Estimated by a model fitted to DFT

[estimated r²SCAN+rVV10] ZnIn2Se4(100) with a NaYS2(10-14) overlayer: work of separation = 0.3 J/m²
[estimated r²SCAN+rVV10] YPt3(100) with a hexagonal C(0001) overlayer: work of separation = 0.7 J/m²
[estimated r²SCAN+rVV10] Cd(10-10) with a TaB2(10-11) overlayer: work of separation = 1.6 J/m²
[estimated r²SCAN+rVV10] hexagonal MoTe2(0001) with a LuMg(100) overlayer (remark: this method failed a lab check: work of separation): work of separation = 1.4 J/m²